Rough figures, taken from calculations and perturbed at random

crystal  space group  system  theory  remark  result
α-Al2O3  R-3c  complex of Ge at an Al site and substitutional La on the Al sublattice  approximate HSE06  -  +3/+2 ionization level above the VBM 0.14 eV
monoclinic HfO2  -  Si_Hf substitutional defect and a vacancy on the Hf sublattice side by side  approximate HSE06  the host may rearrange around Si_Hf–v_Hf(0); Si_Hf–v_Hf can rearrange into a lower defect  ε(0/-3) above the valence band maximum 1.37 eV
4H-SiC  P63mc  O substituting for C paired with S occupying one C site at nearest-neighbour distance  approximate HSE06  -  transition level above valence band (+2/+1) 3.58 eV
HfZrO4  Pc  nearest-neighbor pair of a Sr_Hf substitution and lanthanum in place of one zirconium atom, an ordered alloy  approximate HSE06  the host may rearrange around La_Zr–Sr_Hf(+2); the host may rearrange around La_Zr–Sr_Hf(+1)  +2/+1 ionization level above the VBM 0.21 eV
silicon  -  Au atom occupying a Si site next to a Mn atom at an interstitial site  approximate HSE06  -  transition level above valence band (0/-1) 1.05 eV